Machine-learning estimates for possibly hypothetical materials (not calculations).

| Compound | Space group | Functional | Compression modulus [GPa] |
|---|---|---|---|
| La3Cr14Ni2Ge4 | I4/m | ML-r2SCAN meta-GGA | 83 |
| Hf4CN3 | Pmmm | ML-r2SCAN meta-GGA | 275 |
| SnGe5O12 | P2 | ML-r2SCAN meta-GGA | 238 |
| RhS | P42/mnm | ML-r2SCAN meta-GGA | 125 |
| Hf4TlMo7C5 | P3 | ML-r2SCAN meta-GGA | 219 |
| MgZr2Te3 | R-3m | ML-r2SCAN meta-GGA | 73 |
| Tl7CdW4O16 | P4/mnc | ML-r²SCAN+rVV10 | 50 |
| Ba3Te8Pb3 | P3m1 | ML-r²SCAN+rVV10 | 31 |
| Cs2NiS2 | Immm | ML-r2SCAN meta-GGA | 30 |
| Ca3Fe3Pd3PtO12 | P-4 | ML-r2SCAN meta-GGA | 147 |
| La3BiS6 | P21/m | ML-r2SCAN meta-GGA | 62 |
| HfCu4Zn | F-43m | ML-r2SCAN meta-GGA | 157 |
| CuHg3Se4 | R-3m | ML-r2SCAN meta-GGA | 52 |
| Tm3SbO7 | P63/mmc | ML-r2SCAN meta-GGA | 173 |
| ScAlGe2Se4S | P-1 | ML-r2SCAN meta-GGA | 24 |
| Si6Al2O | Fm-3m | ML-r2SCAN meta-GGA | 99 |
| V2Cr4Ga3C3 | Pm | ML-r2SCAN meta-GGA | 149 |
| V3Se4 | P63/m | ML-r²SCAN+rVV10 | 53 |
| FeNiN6 | C2/m | ML-r2SCAN meta-GGA | 79 |
| Hf12ZnFe6 | C2 | ML-r2SCAN meta-GGA | 117 |
| ZnMnF4 | C2/c | ML-r²SCAN+U | 84 |
| Fe2Ti9Al | P4/mmm | ML-r2SCAN meta-GGA | 118 |
| Be3Cu9RePd | I41/a | ML-r2SCAN meta-GGA | 173 |
| BiSn4Se7 | Cm | ML-r²SCAN+rVV10 | 35 |
| BaTiTeO6 | P-31c | ML-r2SCAN meta-GGA | 99 |
| NpZn3As3 | R-3 | ML-r²SCAN+rVV10 | 68 |
| HfNb5AlBiO14 | I4/mcm | ML-r2SCAN meta-GGA | 210 |
| Th3PaC4 | Cm | ML-r²SCAN+rVV10 | 134 |
| CaLaPS | P-3m1 | ML-r²SCAN+rVV10 | 64 |
| CaLaY2Bi4 | P2/m | ML-r²SCAN+rVV10 | 51 |
| C12H8AuN8ZnSc4 | C2/c | ML-r²SCAN+rVV10 | 36 |
| W2ON2 | P1 | ML-r2SCAN meta-GGA | 308 |